Machine-learning estimates, not calculations

We ran estimated HSE06 on a complex of Sn at a Ge site and a K atom at an interstitial site in α-quartz GeO2 and found that its reaction energy gain for Sn_Ge(0) + K_i(-1) → Sn_Ge–K_i(-1) is 1.4 eV. When an extra N atom between lattice sites and the Hf_Ga substitutional defect on neighbouring sites in zinc-blende GaAs is calculated with ML-HSE06, the energy lowering upon pairing, Hf_Ga(+1) + N_i(-1) → Hf_Ga–N_i(0) is 0.93 eV. We ran ML-estimated HSE06 on the B_Si-Sn_C pair in 4H-SiC and found that its Fermi-level-dependent binding energy at the conduction band's bottom is 1.32 eV. We ran surrogate HSE06 on the Ta_Zr-N_i pair in monoclinic ZrO2 and found that its binding energy (positive if they attract) (Ta_Zr(+1) + N_i(+2) → Ta_Zr–N_i(+3)) is -0.3 eV. We ran ML-estimated HSE06 on Fe on Ga's site next to Fe on Ga's site in β-Ga2O3 and found that its binding energy for Fe_Ga(0) + Fe_Ga(+1) → Fe_Ga–Fe_Ga(+1) is 0.13 eV. When substitutional Cu on the Zn site paired with Fe at an interstitial site at nearest-neighbour distance in B4 ZnO is calculated with surrogate HSE06, the complex binding energy for total charge +2 is 0.57 eV. We ran ML-estimated HSE06 on Li at an interstitial site and F substituting for O side by side in monoclinic HfO2 (P21/c) and found that its pair binding energy at total charge +2 is -0.19 eV. We ran estimated HSE06 on a nearest-neighbor pair of a C interstitial and a missing O atom in α-Al2O3 and found that its binding energy (positive if they attract) (between neutral defects) is 2.8 eV. We ran estimated HSE06 on interstitial Li next to interstitial N in 2H-MoS2 and found that its binding energy (positive if they attract) (Li_i(+1) + N_i(0) → Li_i–N_i(+1)) is 0.39 eV. We ran ML-predicted HSE06 on Be on Al's site next to K on Al's site in 2H-AlN and found that its binding energy (positive if they attract) (Be_Al(0) + K_Al(0) → Be_Al–K_Al(0)) is 1.38 eV. When S at a site normally held by O paired with substitutional Re on the Zr site at nearest-neighbour distance in Hf0.5Zr0.5O2 in hafnia's polar orthorhombic form, with Hf and Zr in alternate (001) planes is calculated with ML-predicted HSE06, the binding energy of the complex formed via Re_Zr(0) + S_O(0) → Re_Zr–S_O(0) is 0.64 eV. When a single Al atom replacing Si and Y on the Si sublattice on neighbouring sites in α-quartz SiO2 is calculated with ML-estimated HSE06, the binding energy at E_F = the conduction band's bottom is -1.18 eV. When In on Ga's site next to Sr on Ga's site in wurtzite GaN (P63mc) is calculated with ML-estimated HSE06, the stabilization energy of the pair in In_Ga(0) + Sr_Ga(0) → In_Ga–Sr_Ga(0) is -0.02 eV. We ran ML-estimated HSE06 on boron at a gallium site paired with a Ge_In substitution in InGaZnO4 (P2/m) (an ordered alloy) and found that its E_B (neutral) is 0.03 eV. When interstitial H next to interstitial vanadium (V, which isn't a vacancy) in diamond cubic Si (Fd-3m) is calculated with ML-hybrid DFT (HSE06), the E_bind ((H_{i}–vanadium_{i})[+] from H_{i}[0] + vanadium_{i}[+], isolated defects minus complex) is 1.86 eV. When N on O's site next to Nb on Si's site in HfSiO4 (I41/amd) is calculated with ML-estimated HSE06, the energy gain upon N_O(-1) + Nb_Si(0) → N_O–Nb_Si(-1) is 0.26 eV. We ran ML-HSE06 on Mg on Si's site next to P on Ge's site in zinc-blende SiGe (F-43m) (an ordered alloy) and found that its binding energy of the pair in charge state -1 is 1.34 eV. When one Cl atom in place of a host O atom adjacent to substitutional Be on the Sn site in rutile SnO2 is calculated with estimated HSE06, the complex binding energy, Be_Sn(-1) + Cl_O(+1) → Be_Sn–Cl_O(0) is 2.01 eV. We ran ML-estimated HSE06 on a nearest-neighbor pair of Te in place of one Ge atom and an In_Ge substitution in diamond-cubic Ge and found that its equilibrium binding energy at the valence band's top is 0.89 eV. When P on Se's site next to interstitial Co in 2H-WSe2 (P63/mmc) is calculated with surrogate HSE06, the E_B (neutral) is 1.82 eV. We ran estimated HSE06 on the Ga_In-Sc_In complex in bixbyite In2O3 and found that its binding energy for E_F pinned at the host's own trapped hole's level is 0.05 eV. When a complex of an In_C substitution and a C_i interstitial in C (Fd-3m) is calculated with ML-HSE06, the defect-pair binding energy for In_C(0) + C_i(0) → In_C–C_i(0) is 3.33 eV. We ran ML-predicted HSE06 on the 1NN complex of one O atom in place of a host P atom with the Sr_In substitutional defect in zinc-blende InP and found that its binding energy for O_P(+1) + Sr_In(-1) → O_P–Sr_In(0) is 1.35 eV. We ran ML-predicted HSE06 on the Cl_O-Na_i pair in antiferrodistortive SrTiO3 and found that its binding energy (positive if they attract) (Cl_O(+1) + Na_i(+1) → Cl_O–Na_i(+2)) is -0.13 eV.